crystal, symmetry, method, electronic band gap at the r2SCAN+SOC level [eV]
FrTaCl6, C2/c, ML-r²SCAN + spin-orbit coupling, 3.12
Cs₂CaClBr₃, Immm, ML-r²SCAN + spin-orbit coupling, 5.30
NaGaOTe, Pmc21, ML-r²SCAN + spin-orbit coupling, 2.12
GaSCl, Pbam, ML-r²SCAN + spin-orbit coupling, 3.66
C₁₀H₁₂Mg₂O₈S₂, P1̄, ML-r²SCAN + spin-orbit coupling, 4.09
BaTa₄Bi₂O₁₄, C2/c, ML-r²SCAN + spin-orbit coupling, 3.15
Li₂AlRhO₄, C2/m, ML-r²SCAN + spin-orbit coupling, 2.14
BaYWN₄, Fmm2, ML-r²SCAN + spin-orbit coupling, 0.81
Sr₃VN₃, Cmcm, ML-r²SCAN + spin-orbit coupling, 1.02
C₂₀H₁₆Br₂O₄Se₂, P1̄, ML-r²SCAN + spin-orbit coupling, 2.23
KPaNb₂O₈, P2₁/c, ML-r²SCAN + spin-orbit coupling, 3.25
Tl₂(N₃)Br, P4/mbm, ML-r²SCAN + spin-orbit coupling, 1.81
Ca₆TiTe₃At₈, Cmc2₁, ML-r²SCAN + spin-orbit coupling, 0.80
Cu₂MgGeSe₂S₂, Fmm2, ML-r²SCAN + spin-orbit coupling, 0.83
Cs₂Ca₈ZnSb₂As₆, P1̄, ML-r²SCAN + spin-orbit coupling, 1.11
C₇H₁₄SrBr₂O₁₁P₂, P1̄, ML-r²SCAN + spin-orbit coupling, 3.44
KCdZnCl₅, C2/c, ML-r²SCAN + spin-orbit coupling, 4.07
C₁₀H₂₀S₂O₈, P1̄, ML-r²SCAN + spin-orbit coupling, 5.24
YHf₂F₁₁, R3̄, ML-r²SCAN + spin-orbit coupling, 7.75
Rb₂K₂HgSb₂, R3̄m, ML-r²SCAN + spin-orbit coupling, 1.07
InNb(PO₄)₂, C2/m, ML-r²SCAN + spin-orbit coupling, 2.02
Ca₈Mg₄Ge₅Si₃O₂₈, P1, ML-r²SCAN + spin-orbit coupling, 4.57
Fr3IF2, Immm, ML-r²SCAN + spin-orbit coupling, 3.68
C9Cl9F3N2O3S, P21, ML-r²SCAN + spin-orbit coupling, 3.21